Estimates for ideal, clean interfaces

Compound; Method; Remark; Work of separation [J/m²]
P-6m2 NbN(10-10) on R-3 Te4O9(0001); ML-r2SCAN+rVV10; this method failed a lab check: work of separation; 0.44
Nb₃B₂(100)/TbPO₄(100); ML-r2SCAN+rVV10; this method failed a lab check: work of separation; 1.84
HfTe₅(010)/ScSe(100); ML-r2SCAN+rVV10; -; 0.57
Pd(001)–Al₂SiO₅(101) interface; ML-r2SCAN+rVV10; this method failed a lab check: a work of adhesion's change between two substrates; 1.03
NbAs(001)/SrAg₅(0001); ML-r2SCAN+rVV10; -; 2.69
P63/mmc NiAs(10-10) on F-43m GaSb(110); ML-r2SCAN+rVV10; this method failed a lab check: work of separation; 0.84
AlTaO₄(010)/BaSe(100); ML-r2SCAN+rVV10; -; 1.37
Zr(0001)/AlPO₄(0001); ML-r2SCAN+rVV10; this method failed a lab check: work of separation; 2.26